| crystal | symmetry | system | theory | remark | result |
|---|---|---|---|---|---|
| orthorhombic TlErMgSe$_{3}$ | Cmcm, #63 | - | ML-HSE | - | high-frequency dielectric constant ε$_{∞}$ 6.23 |
| orthorhombic CsRbSn$_{2}$P$_{2}$ | Pmc2$_{1}$, #26 | antisite tin on the rubidium sublattice, in the growth limit that most favours this defect | ML-r2SCAN+rVV10 with HSE06 band edges | further charges may be stable | E$_{form}$ (E$_{F}$ at midgap) 0.95 eV |
| orthorhombic ordered CdSe$_{0.25}$S$_{0.75}$ | Pmn2$_{1}$, #31 | indium on the cadmium site | an ML model of the study of a defect (r2SCAN+rVV10, against HSE06's band edges, with one trapped carrier's self-interaction removed) | further charges may be stable | mid-gap defect formation energy in the most favourable chemical-potential limit -0.55 eV |
| single-layer MoSe$_{2}$ contacted by TiS$_{2}$ | - | - | ML-r2SCAN+rVV10 with HSE06 band edges | this method failed a lab check | n-type Schottky barrier height 1.73 eV |
| non-crystalline LaSiH (atomic ratio La:Si:H = 30:55:15, density 2.312 g/cm³) | - | - | ML-r²SCAN | a learned potential made the glass | dielectric constant κ (static) 18.4 |
| tetragonal Ca$_{7}$Bi$_{2}$VO$_{2}$ | I4/mmm, #139 | - | ML-r2SCAN+rVV10 | - | G 39.9 GPa |
| orthorhombic HgTa$_{2}$O$_{6}$ | Pnma, #62 | - | ML-r²SCAN | without LO-TO splitting | maximum zone-center phonon frequency (no LO-TO splitting) 931 cm⁻¹ |
| non-crystalline GeSiAsSb (atomic ratio Ge:Si:As:Sb = 4:8:32:56) | - | - | ML-r2SCAN+rVV10 | a learned potential made the glass | ΔE$_{form}$ 0.11 eV/atom |
| Mo alloyed with Ca (T = 650 K) | - | - | ML-r²SCAN | - | intergranular segregation free energy -1.46 eV |
| monoclinic MgAg$_{5}$Pd$_{4}$AuO$_{12}$ | Cc, #9 | - | ML-r²SCAN | - | predicted E$_{g}$ 0.34 eV |
| amorphous Ge21Te35Se44 | - | - | ML-r2SCAN+D3 | a learned potential made the glass | energy of formation per atom -0.05 eV/atom |
| orthorhombic MgZnCo$_{2}$Se$_{4}$ | Pca2$_{1}$, #29 | T = 300 K | ML-r²SCAN | - | phonon thermal conductivity of the isotopically pure crystal 11.1 W m-1 K-1 |
| monoclinic RbCrV$_{2}$O$_{7}$ | P2/c, #13 | - | ML-r2SCAN+U and HSE06 | - | static dielectric constant ε$_{0}$ 11.4 |
| Hf-terminated SrHfO$_{3}$(010) with a Pb(111) overlayer | - | - | ML-r2SCAN+rVV10 | this method failed a lab check | interfacial cleavage energy 0.59 J/m^2 |
| junction between InSb$_{0.125}$As$_{0.875}$ and Ga$_{0.8125}$Al$_{0.1875}$Sb (substrate: GaSb(001)) | - | - | ML-HSE06 with spin–orbit coupling | this method failed a lab check | conduction band offset of Al$_{0.1875}$Ga$_{0.8125}$Sb with respect to InAs$_{0.875}$Sb$_{0.125}$ 1.02 eV |
| largely disordered AlAu on amorphous HfO2 with 7 O/nm² between them | - | - | ML-r²SCAN | a learned potential made the glass; this method failed a lab check | effective gate work function φ$_{m}$,eff 3.96 eV |
| amorphous B68Se32 oxynitride with 62% N | - | - | ML-r2SCAN+rVV10 | a learned potential made the glass | Young modulus 78 GPa |
| junction between GaP$_{0.5625}$As$_{0.4375}$ and Ga$_{0.625}$In$_{0.375}$As (substrate: InAs$_{0.625}$P$_{0.375}$(001)) | - | - | ML-HSE06 with spin–orbit coupling | this method failed a lab check | conduction band offset of In$_{0.375}$Ga$_{0.625}$As with respect to GaAs$_{0.4375}$P$_{0.5625}$ -0.36 eV |
| orthorhombic C$_{6}$HN$_{2}$OS$_{4}$ (310) surface | Fdd2, #43 | - | ML-r2SCAN+rVV10 | - | work function 5.22 eV |
| SrTa$_{2}$O$_{6}$(001) deposited on BaO$_{2}$(001) | - | - | ML-r2SCAN+rVV10 | this method failed a lab check | work of separation (WoS) 0.80 J/m^2 |
| amorphous 63.5ZnO·17.6In$_{2}$O$_{3}$·18.8MgO | - | - | ML-r2SCAN+rVV10 | a learned potential made the glass | ΔE$_{form}$ -1.80 eV/atom |
| BeHfO3 | R-3c | - | ML-r²SCAN | without LO-TO splitting | maximum zone-center phonon frequency (no LO-TO splitting) 960 cm⁻¹ |
| Au$_{3}$Ba deposited on SiO$_{2}$ | - | - | ML-r²SCAN | a learned potential made the glass | work of separation with slabs frozen at the interface geometry 1.19 J/m^2 |
| trigonal Sn$_{7}$P$_{2}$PdAu$_{2}$ | P3m1, #156 | - | ML-r²SCAN | - | bulk resistivity at room temperature 32.4 μΩ-cm |
| Zn(0001) on ReO3(110) (rhenium trioxide structure) | - | - | ML-r2SCAN+rVV10 | this method failed a lab check | interfacial cleavage energy 0.59 J/m^2 |
| junction between AlSb$_{0.6875}$As$_{0.3125}$ and Al$_{0.0625}$Ga$_{0.9375}$As$_{0.3125}$Sb$_{0.6875}$ (substrate: Al$_{0.0625}$Ga$_{0.9375}$As$_{0.3125}$Sb$_{0.6875}$(001)) | - | - | ML-HSE06 with spin–orbit coupling | this method failed a lab check | valence band offset of AlAs$_{0.3125}$Sb$_{0.6875}$ with respect to Al$_{0.0625}$Ga$_{0.9375}$As$_{0.3125}$Sb$_{0.6875}$ -0.42 eV |
| CrP$_{2}$/GaP(110) stack | - | - | ML-r²SCAN | - | γ$_{int}$ 1.38 J/m^2 |
| cubic Tb$_{2}$V$_{2}$O$_{7}$ (110) surface | Fd$\bar{3}$m, #227 | - | ML-r²SCAN | - | surface energy 1.06 J/m^2 |
| bcc niobium | - | Ag as a dilute alloying solute | ML-r²SCAN | - | enthalpy of dissolution of the solute from its elemental form 0.70 eV |
| junction between Mg$_{0.0625}$Cd$_{0.9375}$S and ZnTe (substrate: InP(110)) | - | - | ML-HSE06 with spin–orbit coupling | this method failed a lab check | valence band offset of Cd$_{0.9375}$Mg$_{0.0625}$S with respect to ZnTe -1.57 eV |
| Pm-3m TbMg(110) on Fm-3m TiC(100) | - | - | ML-r2SCAN+rVV10 | this method failed a lab check | work of separation (WoS) 2.55 J/m^2 |
| trigonal nickel disulfide | P$\bar{3}$m1, #164 | - | ML-PBEsol with spin–orbit coupling | - | bulk resistivity at room temperature 28.2 μΩ-cm |